Learned estimates of DFT results for possibly hypothetical materials (not simulated directly).

Compound  Space group  Method  T_lum (film thickness 10 nm) [%]
Ta5SiSb2  Immm  ML-r2SCAN meta-GGA  21.6
Pt2NbIn  Pmmn  ML-r2SCAN meta-GGA  19.1
Ag8Pt2Ge  C2/m  ML-r2SCAN meta-GGA  31.8
SrRh6AsBi3  P-6m2  ML-r2SCAN meta-GGA  21.0